Estimates from a network trained on simulations for known or invented materials (not first-principles results):

silver chromium cobalt oxide AgCrCoO6 (space group No. 102) by ML-r2SCAN+U shifted to the HSE06 gap => ordinary index no at 589 nm (E ⊥ c) 4.3
CaHgCd2Se4 (space group I-42m) by ML-r2SCAN+rVV10 shifted to the HSE06 gap => ordinary index no at 589 nm (E ⊥ c) 2.7
rhenium aluminum germanide ReAlGe (space group No. 129) by ML-r2SCAN shifted to the HSE06 gap => ordinary index no at 589 nm (E ⊥ c) 4.6
nickel zirconium oxide NiZrO3 (space group No. 148) by ML-r2SCAN+U shifted to the HSE06 gap => ordinary index no at 589 nm (E ⊥ c) 2.1
potassium lead iodide KPb2I3 (space group No. 139) by ML-r2SCAN+rVV10 shifted to the HSE06 gap => ordinary index no at 589 nm (E ⊥ c) 2.9
TlHgCrCl6 (space group P312) by ML-r2SCAN+rVV10 shifted to the HSE06 gap => ordinary index no at 589 nm (E ⊥ c) 2.1
francium tantalum fluoride FrTaF6 (space group No. 148) by ML-r2SCAN shifted to the HSE06 gap + SOC => ordinary index no at 589 nm (E ⊥ c) 1.5
LiSr2O3H (space group P4/mbm) by ML-r2SCAN shifted to the HSE06 gap => ordinary index no at 589 nm (E ⊥ c) 1.8
Nb3Sb(PO4)6 (space group R3) by ML-r2SCAN shifted to the HSE06 gap => ordinary index no at 589 nm (E ⊥ c) 1.9
copper niobium oxide CuNbO3 (space group No. 167) by ML-r2SCAN shifted to the HSE06 gap => ordinary index no at 589 nm (E ⊥ c) 3.9
AcHBrF (space group No. 111) by ML-r2SCAN+rVV10 shifted to the HSE06 gap => ordinary index no at 589 nm (E ⊥ c) 1.9
CaSr2N2O8 (space group No. 166) by ML-r2SCAN shifted to the HSE06 gap => ordinary index no at 589 nm (E ⊥ c) 1.7
dysprosium palladium oxide DyPdO3 (space group No. 185) by ML-r2SCAN+U shifted to the HSE06 gap => ordinary index no at 589 nm (E ⊥ c) 2.8
Cu2SrBaTe2F2 (space group No. 99) by ML-r2SCAN shifted to the HSE06 gap => ordinary index no at 589 nm (E ⊥ c) 2.8
Fe2Ag2Cd3O5Se2 (space group No. 139) by ML-r2SCAN shifted to the HSE06 gap => ordinary index no at 589 nm (E ⊥ c) 2.9
AsGeTe3 (space group No. 148) by ML-r2SCAN+rVV10 shifted to the HSE06 gap => ordinary index no at 589 nm (E ⊥ c) 5.5
RbCs3N4O12 (space group No. 155) by ML-r2SCAN shifted to the HSE06 gap => ordinary index no at 589 nm (E ⊥ c) 1.6
rubidium niobium bromide RbNbBr6 (space group No. 148) by ML-r2SCAN+rVV10 shifted to the HSE06 gap => ordinary index no at 589 nm (E ⊥ c) 2.8
barium gallium selenide BaGa2Se4 (space group No. 125) by ML-r2SCAN+rVV10 shifted to the HSE06 gap => ordinary index no at 589 nm (E ⊥ c) 2.4
AuAgSb2Se4 (space group No. 82) by ML-r2SCAN+rVV10 shifted to the HSE06 gap => ordinary index no at 589 nm (E ⊥ c) 4.4
Nb2Cs3OF10 (space group No. 139) by ML-r2SCAN shifted to the HSE06 gap => ordinary index no at 589 nm (E ⊥ c) 1.5
HfF4 (space group I41/a) by ML-r2SCAN shifted to the HSE06 gap => ordinary index no at 589 nm (E ⊥ c) 1.6
ThAu2Br4Cl2 (space group No. 136) by ML-r2SCAN+rVV10 shifted to the HSE06 gap => ordinary index no at 589 nm (E ⊥ c) 2.1
KLi2Ni2F7 (space group I4/mmm) by ML-r2SCAN+U shifted to the HSE06 gap => ordinary index no at 589 nm (E ⊥ c) 1.5
NaNiBrO6 (space group P312) by ML-r2SCAN shifted to the HSE06 gap => ordinary index no at 589 nm (E ⊥ c) 2.6
silicon tetrafluoride (SiF4) (space group No. 141) by ML-r2SCAN shifted to the HSE06 gap => ordinary index no at 589 nm (E ⊥ c) 1.3
rubidium rhodium neptunium sulfide Rb3Rh3NpS8 (space group No. 166) by ML-r2SCAN shifted to the HSE06 gap => ordinary index no at 589 nm (E ⊥ c) 3.2
MgGeTe2 (space group No. 160) by ML-r2SCAN+rVV10 shifted to the HSE06 gap => ordinary index no at 589 nm (E ⊥ c) 4.7
TlSbOS (space group No. 129) by ML-r2SCAN shifted to the HSE06 gap + SOC => ordinary index no at 589 nm (E ⊥ c) 3.7
mercury copper oxide Hg2CuO2 (space group No. 139) by ML-r2SCAN shifted to the HSE06 gap => ordinary index no at 589 nm (E ⊥ c) 2.9
cobalt aluminum hafnium oxide CoAl2HfO6 (space group No. 146) by ML-r2SCAN+U shifted to the HSE06 gap => ordinary index no at 589 nm (E ⊥ c) 1.9
rubidium mercury chloride Rb4HgCl6 (space group No. 167) by ML-r2SCAN+rVV10 shifted to the HSE06 gap => ordinary index no at 589 nm (E ⊥ c) 1.7